Calculated results with some random noise added

At the approximate HSE06 level, the (F_O + V_Zr) complex in monoclinic ZrO2 (space group P21/c, No. 14) (remark: the host may rearrange around F_O–v_Zr(+1); the host may rearrange around F_O–v_Zr(0); F_O–v_Zr can rearrange into a lower defect) shows a (+/0) defect level above the top of the valence band of 1.41 eV. According to approximate HSE06, Al on Si's site next to N on O's site in HfSiO4 (space group I41/amd) (remark: Al_Si–N_O(+4) has rearranged away from the named sites) has a (4+/3+) defect level below the bottom of the conduction band of 6.44 eV. At the approximate HSE06 level, the (C_Si + O_C) complex in 4H-SiC shows a binding energy of the complex for n-type limit, EF = Ec (> 0 is attractive) of 1.88 eV. At the approximate HSE06 level, the (Ga_Ge + N_O) complex in rutile GeO2 (space group P42/mnm, No. 136) shows a binding energy of the complex for (Ga_Ge-N_O) (q = -1) from Ga_Ge (q = -1) + N_O (q = 0) (> 0 is attractive) of -0.24 eV. At the approximate r²SCAN level, K migration by the interstitial mechanism in InGaZnO4 (space group P2/m) (ordered crystalline, charge +1) (remark: r2SCAN's barrier changed by -0.36 eV from the smaller supercell to the larger, so it may not be converged in the cell's size; In r2SCAN a form with the displaced host atom further from the guest, or the host further rearranged, lies up to 0.2 eV below the lowest compact form) shows a migration energy along [0 1 0] of 1.03 eV. According to approximate HSE06, the (Sn_Si + Zr_Si) complex in alpha-quartz SiO2 (remark: the host may rearrange around Sn_Si–Zr_Si(-1)) has a binding energy of the complex for (Sn_Si-Zr_Si) (q = -1) from Sn_Si (q = -1) + Zr_Si (q = 0) (> 0 is attractive) of -0.08 eV. According to approximate HSE06, the (C_N + H_i) complex in AlN (remark: C_N–H_i(+4) may not be converged) has a binding energy of the complex for (C_N-H_i) (q = +4) from C_N (q = +3) + H_i (q = +1) (> 0 is attractive) of 0.53 eV. According to approximate HSE06, N on O's site next to Si on In's site in bixbyite In2O3 (space group Ia-3) (remark: the host may rearrange around N_O–Si_In(+2)) has a binding energy of the complex for (N_O-Si_In) (q = +2) from N_O (q = +1) + Si_In (q = +1) (> 0 is attractive) of 0.84 eV. According to approximate HSE06, the (In_Zn + V_Zn) complex in ZnSe has a binding energy of the complex for (In_Zn-V_Zn) (q = 0) from In_Zn (q = +1) + V_Zn (q = -1) (> 0 is attractive) of 0.38 eV. According to approximate HSE06, a vacancy of Ga next to interstitial H in zinc-blende GaAs (space group F-43m) (remark: v_Ga–H_i can rearrange into a lower defect; v_Ga can rearrange into a lower defect) has a binding energy of the complex for neutral defects (> 0 is attractive) of 3.14 eV. At the approximate HSE06 level, the (W_Mo + V_Mo) complex in molybdenite (MoS2) (space group P63/mmc, No. 194) shows a (0/−) defect level above the top of the valence band of 0.02 eV. According to approximate HSE06, Al on Ge's site next to interstitial H in diamond-cubic Ge (space group Fd-3m) has a binding energy of the complex for (Al_Ge-H_i) (q = 0) from Al_Ge (q = -1) + H_i (q = +1) (> 0 is attractive) of 0.65 eV.